In place of calculations or measurements, all entries below give a machine-learned model's estimate of what the named method would yield. Some random noise has been added.

Going by surrogate r2SCAN, the relaxed separation work (lower of the values for leaving the impurity on the film or on the substrate) for Sr-ended SrHfO3(101) (orthorhombic perovskite structure) coated with Co(0001), with 9.0 atoms of C per square nanometre at the boundary (remark: not checked against measurements) should be 1.4 J/m².
Note that the surrogate HSE06 interstitial binding energy (relative to the existing neutral cluster and a distant neutral interstitial, positive if bound) for a vacancy decorated with three Al on adjacent substitutional sites in germanium after capturing a single vanadium interstitial is about 2.7 eV.
The segregation energy (dopant energy at the best interface site minus that inside the semiconductor) that surrogate r2SCAN assigns to the P_Si substitutional defect at the junction of WNi4 and Si(110) (remark: an idealized interface) is about -1.1 eV.
With the surrogate r2SCAN functional, the segregation energy per atom (most stable interface position minus a position inside the semiconductor) for interstitial Cr at the Si(001) face beneath a layer of Tl (hcp) (remark: an idealized interface) works out to -0.5 eV.
The neutral-state binding energy that surrogate HSE06 assigns to Br at a site normally held by S as a nearest neighbour of the Mo interstitial in bulk 2H-MoS2 is 0.3 eV.
For the first-neighbour pair formed by Sb on the S sublattice and substitutional La on the W site in WS2 (P63/mmc) (remark: all defects neutral), the defect-defect binding energy expected from surrogate HSE06 is 0.1 eV.
If you need the neutral binding energy (referenced to the two isolated neutral defects, positive if pairing is favoured) for a single O vacancy in the first coordination shell of a single Re atom replacing In in crystalline InGaZnO4, with Ga and Zn ordered in rows, surrogate HSE06 gives -0.02 eV.
For the segregation energy per atom (most stable interface position minus a position inside the semiconductor) for the In-on-Si substitution sitting between the amorphous Y2Zr2O7 film and the Si3Ge(001) surface (remark: an idealized interface; a learned potential made the glass), the surrogate r2SCAN value is -0.6 eV.
When silicon with Au substituting for Si sitting right next to N on the Si sublattice (remark: all defects neutral) is treated with surrogate HSE06, the pair binding energy is 2.10 eV.
The surrogate HSE06 value of the total neutral-cluster binding energy for a vacancy whose nearest neighbours include one Te and three Se in silicon is 10.7 eV.
